Values estimated by a neural network for real and hypothetical materials (not simulated directly):

Compound  Space group  Case  Method  Remark  Result
BaMoF6  C2/m  -  ML-r²SCAN+U shifted to the HSE06 gap  -  ideal solar cell efficiency η (thickness L = 0.5 μm, direct absorption) 0.6 %
tetragonal BrCl2Cs2ISr  I4mm  -  ML-r²SCAN+rVV10  -  m_e* (∥ ab) 0.39 m0
orthorhombic Dy3W3Zr  Cmcm  -  ML-r2SCAN meta-GGA  probably metallic, and in good metals electrons carry most of the heat  minimal lattice thermal conductivity (k_min) 0.510 W/m-K
Sc3Te2S2  C2/m  -  ML-r²SCAN+rVV10  -  imaginary dielectric function ε_2 (interband only) at 2 eV 4.10
orthorhombic Ga2N4Sr3  P2_12_12_1  -  ML-r2SCAN meta-GGA  -  electron effective mass along c 0.29 m0
monoclinic Ag5F6Rb  C2/m  -  ML-r2SCAN meta-GGA  -  estimated E_g^dir 0.74 eV
BaCa2Ir  Cmcm  -  ML-r²SCAN+rVV10  -  crystallographic density D_x 5.18 g/cm³
hexagonal AsB (10-11)  P6_3mc  from the bulk band edges  ML-r2SCAN meta-GGA  -  CBM depth below vacuum 3.36 eV
tetragonal Ba2SrZn  P4/mmm  -  ML-r2SCAN meta-GGA  -  shear wave velocity 1.58 km/s
Ba2SrH6  P-62m  -  ML-r2SCAN meta-GGA  -  cohesive energy per atom 2.80 eV/atom
MgLa5Zn4  P2  -  ML-r2SCAN meta-GGA  -  ρλ figure of merit along the worst transport axis 26.5 ×10⁻¹⁶ Ω m²
orthorhombic O21P8S3Sb8  Cmcm  -  ML-r²SCAN+rVV10 shifted to the HSE06 gap  -  refractive index n (λ → ∞) 2.10
Mg2Si(111) deposited on AgAlSe2(101)  -  -  ML-r²SCAN+rVV10 with HSE06 band edges  -  conduction band step from AgAlSe2 to Mg2Si -0.34 eV
interface between Ni(111) and BaSO4(100)  -  -  ML-r²SCAN+rVV10  this method failed a lab check  Young–Dupré contact angle 140 °
Y12IrIn3  P4/mmm  -  ML-r2SCAN meta-GGA  -  density of electronic states at ε_F 0.81 per eV per atom
orthorhombic Ag4Ca7MnZn4  Cmcm  -  ML-r2SCAN meta-GGA  -  imaginary dielectric function ε_2 (interband only) at 0.5 eV 101